Estimated by a model fitted to DFT

[surrogate HSE] fluorite-type calcium difluoride, vacancy-assisted diffusion of substitutional Mo on Ca sites, charge state -2: migration barrier = 2.3 eV
[surrogate r²SCAN] 3C-carborundum, migration of the P interstitial, charge state +1: migration barrier = 1.83 eV
[ML-predicted HSE] bulk 2H-tungsten(IV) selenide, migration of the B interstitial, charge state +1: migration barrier = 1.12 eV
[ML-estimated HSE] aluminium nitride, migration of the Ar interstitial, charge state 0: migration barrier = 0.99 eV
[ML-predicted HSE] zincblende boron monoarsenide, migration of the Ge interstitial, charge state 0: migration barrier = 1.42 eV
[surrogate r²SCAN] θ-aluminum(III) oxide, vacancy-assisted diffusion of substitutional Cu on Al sites, charge state -4: migration barrier = 2.24 eV
[surrogate r²SCAN] monoclinic hafnium(IV) oxide, migration of the Ru interstitial, charge state 0: migration barrier = 2.67 eV
[ML-r²SCAN] rhombohedral yttrium oxide fluoride, vacancy-assisted diffusion of substitutional Ca on Y sites, charge state -4: migration barrier = 2.78 eV
[ML-estimated r²SCAN] cadmium(II) telluride, vacancy-assisted diffusion of substitutional N on Te sites, charge state -1: migration barrier = 1.86 eV
[ML-predicted r²SCAN] aluminium, vacancy-assisted diffusion of substitutional Ti on Al sites: migration barrier = 1.58 eV
[ML-estimated r²SCAN] wurtzite beryllium monoxide, migration of the Pt interstitial, charge state 0: migration barrier = 1.09 eV
[ML-r²SCAN] orthorhombic yttrium(III) fluoride, migration of the Fe interstitial, charge state +1: migration barrier = 0.97 eV
[surrogate HSE] bulk 2H-tungsten(IV) sulfide, migration of the F interstitial, charge state +1: migration barrier = 1.71 eV
[ML-r²SCAN] TiO2 [P42/mnm], Y migration by the vacancy mechanism, rutile, on Ti's site, paired with a vacancy of Ti, charge -5: migration barrier = 2.01 eV
[ML-predicted r²SCAN] germanium, migration of the K interstitial, charge state +1: migration barrier = 1.32 eV
[ML-predicted HSE] BN [F-43m], Au migration by the interstitial mechanism, zinc-blende, charge +1: migration barrier = 1.67 eV